Machine-learning estimates, not calculations

compound; system; method; remark; CBM-referenced depth of ε(+1/0) [eV]
polar orthorhombic HfO2; nearest-neighbor pair of a F_i interstitial and substitutional Fe on the Hf sublattice; estimated HSE06; shallow levels aren't counted; 5.29